Machine-learning estimates, not calculations

{"compound": "cubic AuZn(110)/rhombohedral lanthanum aluminate (11-20) interface", "method": "ML-r²SCAN+rVV10", "remark": "this method failed a lab check: work of separation", "ideal work of separation [J/m2]": 1.36}
{"compound": "rhombohedral antimony triiodide (0001)/cubic gallium phosphide (111)A interface", "method": "ML-r²SCAN+rVV10", "ideal work of separation [J/m2]": 0.78}
{"compound": "R-3m Pt2Te3(0001) on C2/c ZnSiO3(100)", "method": "ML-r²SCAN+rVV10", "remark": "this method failed a lab check: work of separation", "ideal work of separation [J/m2]": 0.49}
{"compound": "α-Pa(110)/hexagonal gallium nitride (11-20) interface", "method": "ML-r²SCAN+rVV10", "remark": "this method failed a lab check: work of separation", "ideal work of separation [J/m2]": 3.59}
{"compound": "cubic niobium-tin(110)/cubic HfPdSn(110) interface", "method": "ML-r²SCAN+rVV10", "remark": "this method failed a lab check: work of separation", "ideal work of separation [J/m2]": 3.8}
{"compound": "tetragonal ditantalum silicide (112)/WC-type molybdenum phosphide (0001) interface", "method": "ML-r²SCAN+rVV10", "ideal work of separation [J/m2]": 5.24}
{"compound": "cubic tetrairon nitride (110)/L12 ThRh3(100) interface", "method": "ML-r²SCAN+rVV10", "ideal work of separation [J/m2]": 4.68}
{"compound": "P63/mmc Zr(0001) on Im-3m Fe(110)", "method": "ML-r²SCAN+rVV10", "ideal work of separation [J/m2]": 4.43}
{"compound": "orthorhombic Ru5Si3(100)/δ-ZnCl2(110) interface", "method": "ML-r²SCAN+rVV10", "remark": "this method failed a lab check: work of separation", "ideal work of separation [J/m2]": 1.15}
{"compound": "rutile cobalt(II) fluoride (101)/rhombohedral molybdenum disulfide (0001) interface", "method": "ML-r²SCAN+rVV10", "ideal work of separation [J/m2]": 0.33}
{"compound": "cubic TiRu(100)/cubic calcium selenide (100) interface", "method": "ML-r²SCAN+rVV10", "remark": "this method failed a lab check: work of separation", "ideal work of separation [J/m2]": 1.68}
{"compound": "L10 NbIr(110)/tetragonal hafnium dihydride (101) interface", "method": "ML-r²SCAN+rVV10", "ideal work of separation [J/m2]": 3.7}